CaLi10Sb2 in Immm by ML-DFT (r2SCAN) → bulk modulus B0 24.1 GPa
YCu3Ge2 in P6/mmm by ML-DFT-PBEsol → bulk modulus B0 117 GPa
Nb2V4SbS in C2/c by ML-r2SCAN+rVV10 → bulk modulus B0 184 GPa
Al8BC5 in Cm by ML-DFT (r2SCAN) → bulk modulus B0 152 GPa
Mg14Ti3ZnSi2 in P4/mmm by ML-DFT (r2SCAN) → bulk modulus B0 55 GPa
Sc3B5SbTe3P8 in P63mc by ML-DFT (r2SCAN) → bulk modulus B0 66 GPa
La4CdTe3 in Pm-3m by ML-r2SCAN+rVV10 → bulk modulus B0 57 GPa
Cs8Sb2S in Immm by ML-r2SCAN+rVV10 → bulk modulus B0 12.8 GPa
Li2Ga2Se3S in C2 by ML-r2SCAN+rVV10 → bulk modulus B0 42.7 GPa
Ta3Ti6AlIn2Ni12 in I-4c2 by ML-DFT (r2SCAN) → bulk modulus B0 182 GPa
LaAl4Si2Ni6Ge6 in P-3m1 by ML-DFT (r2SCAN) → bulk modulus B0 126 GPa
La4Cu8SiNi3Ge3Au in I4mm by ML-DFT (r2SCAN) → bulk modulus B0 109 GPa
Na12TaNbBi4 in P321 by ML-DFT (r2SCAN) → bulk modulus B0 17.8 GPa
Ru4Ga3Al in Pmmm by ML-DFT (r2SCAN) → bulk modulus B0 224 GPa
Al7AsP6 in P3m1 by ML-r2SCAN+rVV10 → bulk modulus B0 90 GPa
Sc5RhAl4 in P4/mmm by ML-DFT (r2SCAN) → bulk modulus B0 90 GPa
TbCu4In in F-43m by ML-DFT (r2SCAN) → bulk modulus B0 118 GPa
Sc2NbB5 in Cmcm by ML-DFT (r2SCAN) → bulk modulus B0 214 GPa
Ce2ThB6N3 in R-3m by ML-DFT (r2SCAN) → bulk modulus B0 176 GPa
Zr2Sc7Ga4Tc2 in Pmm2 by ML-DFT (r2SCAN) → bulk modulus B0 95 GPa
Ca3Nd3Ta5O20 in Imma by ML-r2SCAN+U → bulk modulus B0 159 GPa
YPtZn2Al in Imm2 by ML-DFT (r2SCAN) → bulk modulus B0 105 GPa
MgCo3B2 in P6422 by ML-DFT (r2SCAN) → bulk modulus B0 202 GPa
La3Ag4Mg2 in C2/m by ML-DFT (r2SCAN) → bulk modulus B0 51.5 GPa
TiRhIrHg in P4mm by ML-DFT (r2SCAN) → bulk modulus B0 183 GPa
Mg2ScCo3S8 in R-3m by ML-DFT (r2SCAN) → bulk modulus B0 96 GPa
Ac2Mn2Sb2N in I4/mmm by ML-DFT (r2SCAN) → bulk modulus B0 68 GPa
CaUTiO6 in P21/c by ML-DFT (r2SCAN) → bulk modulus B0 107 GPa
Ir4Ag7Sn in P1 by ML-r2SCAN+rVV10 → bulk modulus B0 162 GPa
ordered K0.5Rb0.5BrF4 in P31c by ML-DFT (r2SCAN) → bulk modulus B0 16.6 GPa
Ta5Nb5Ir2 in C2/m by ML-DFT (r2SCAN) → bulk modulus B0 224 GPa
ScNbCuNi8W in P3 by ML-DFT (r2SCAN) → bulk modulus B0 211 GPa